Neural-network predictions for known or invented materials (not simulated directly)

With ML-r2SCAN+D3, we obtain for amorphous Ge13Te67Se20 (remark: a learned potential made the glass) a formation energy of 0.04 eV/atom.
With ML-r²SCAN, we obtain for MgBe4Se2S3 [Imm2] an electronic permittivity by r2SCAN of 4.94.